Source of all values: a machine-learned model estimating the named method's output, not calculations or measurements. Some random noise has been added.

ML-estimated HSE06 | fluorite CeO2 containing Li on the Ce sublattice and the V_Ce defect as nearest neighbours | defect binding energy (pair and separate parts all uncharged, positive means bound) | -0.7 eV
With ML-estimated HSE06, the pair binding strength (energy by which the neutral pair lies below its separate neutral constituents) for one vanadium atom in an interstitial position paired with a single Be atom replacing Ga at nearest-neighbour distance in GaP (F-43m) is 2.3 eV.
Property: pair stabilization energy (energy saved by combining two neutral defects into a neutral complex); system: the nearest-neighbour pair of Br substituting for N and the B interstitial in BN (F-43m); ML-estimated HSE06 value: -0.5 eV.
For Al2O3 (R-3c) containing C at an interstitial site and the Mo-on-Al substitution as nearest neighbours, the ML-estimated HSE06 neutral-pair binding energy is about 3.2 eV.
As for a complex of the Hf_Sc substitutional defect and a vacancy on the Sc sublattice at nearest-neighbour separation in bixbyite Sc2O3, the complex binding energy (sum of the two neutral formation energies minus that of the neutral pair) with ML-estimated HSE06 comes out at 3.3 eV.
The neutral-pair binding energy for the nearest-neighbour pair of a single Mn atom replacing Sr and interstitial Zr in SrTiO3 (I4/mcm), according to ML-estimated HSE06, is 4.96 eV.
The entry for the first-neighbour pair formed by an adsorbed N atom and the C_Se substitutional defect in monolayer WSe2 (remark: all defects neutral) records the ML-estimated HSE06 pair binding energy as 2.31 eV.
The predicted defect-pair binding energy (all species neutral, positive for attraction) for a vacant O site immediately neighbouring an empty O lattice site in ZrSiO4, using ML-estimated HSE06, is 1.3 eV.
ML-estimated HSE06 binding energy (drop in energy from two distant neutral defects to one neutral pair) for Sb occupying one B site directly beside Au at a site normally held by B in cubic BN: 4.2 eV.
In this work, the binding energy (cost of moving the two defects far apart, all species neutral) for one Sc atom in an interstitial position in the first coordination shell of one Ti atom in place of a host Zn atom in ZnO (P63mc) at the ML-estimated HSE06 level is about -0.53 eV.
For the first-neighbour pair formed by one Co atom in place of a host Si atom and Co at an interstitial site in 4H-SiC, the ML-estimated HSE06 complex binding energy (sum of the two neutral formation energies minus that of the neutral pair) is 2.98 eV.
